interface between Sb(0001) and WC-terminated W2C(110) / ML-r2SCAN+rVV10 (remark: this method failed a lab check) / interfacial work of separation: 1.78 J m⁻²
intermetallic LaRuAu2 (C2/c) / ML-DFT-r2SCAN / plasma energy ħω_p: 2.75 eV